Read every value below as a machine-learned estimate of what the stated method would give, not as a calculation or measurement. Some random noise has been added.

System: Ge (Fd-3m) containing interstitial Mo attached to the vacancy-dopant cluster Si4V; functional: ML-predicted HSE06; trapping energy (energy released when the neutral cluster binds one more neutral interstitial): 3.9 eV.
System: vanadium occupying one Si site and the Bi_Si substitutional defect in adjacent positions in the silicon lattice; functional: ML-predicted HSE06; pair binding energy (neutral charge states, negative if unbound): 1.4 eV.
For a single B atom replacing Si at the interface of Si(111) with an overlayer of Cr (remark: an idealized interface), the interface segregation energy (referenced to the dopant inside the semiconductor, negative if the best interface site attracts it) at the ML-predicted r2SCAN level of theory is -0.66 eV.
The ML-predicted r2SCAN functional places the relaxed separation work for the Au(001)/scheelite-type HfGeO4(001) boundary decorated with 3.4 S atoms per square nanometre (remark: not checked against measurements) at about 0.1 J/m2.
We consider Cl at a site normally held by Si adjacent to the La-on-Si substitution in silicon, for which the ML-predicted HSE06 pair binding energy (neutral charge states, negative if unbound) is about 3.8 eV.
Here the work of adhesion (energy per area to part the interface into relaxed surfaces, leaving the impurity where the energy is lower) for the interface between Cu(001) and Ti-ended aluminium diboride-type TiB2(0001) containing 1.1e15 N atoms per square centimetre (remark: this method has passed no lab check, and failed one on pairs that react) is given by ML-predicted r2SCAN+rVV10 as about 2.9 J/m².
For SiGe (F-43m) with the In-on-Ge substitution sitting right next to the Cr interstitial, we find the ML-predicted HSE06 neutral-pair binding energy (positive when the pair is more stable than its separate neutral parts) to be 1.2 eV.
Evaluating the relaxed film-substrate work of separation for an overlayer of In(101) on tetragonal zirconia-type ZrO2(001) with 4.8 Cl atoms per square nanometre at the buried interface (remark: not checked against measurements) with ML-predicted r2SCAN gives 0.5 J/m².
What does ML-predicted r2SCAN give for the work of separation (relaxed separated slabs minus the joined interface, per unit area, with the impurity on its preferred side) of the Cu(001)/W5Si3(101) (W5Si3 structure) stack with O impurities at 1.2e15 cm⁻² between the layers (remark: not checked against measurements)? about 0.8 J/m2.
In ML-predicted r2SCAN, the interfacial dopant segregation energy associated with an extra Sc atom between lattice sites at the plane of contact between GdSi (FeB type) and Si(110) (remark: an idealized interface) is about -1.34 eV.
For an overlayer of Ag(001) on rutile-type MgF2(110) with 4.0 atoms of C per square nanometre at the buried interface (remark: this method failed a lab check: a work of adhesion's change between two substrates), the ML-predicted r2SCAN+rVV10 relaxed work of separation is 0.4 J/m².
